Estimated by a model fitted to DFT

* Al(110) covered by SrRuO3(100): surrogate r2SCAN+rVV10 interfacial work of separation 2.83 J/m^2
* CaZnF4(001) covered by HoTl(100): surrogate r2SCAN+rVV10 (remark: this method failed a lab check: work of separation) interfacial work of separation 2.27 J/m^2